Crystal, Symmetry, Theory, Formation energy from the elements [eV/atom]
La4Au, I4/m, ML-r²SCAN, -0.32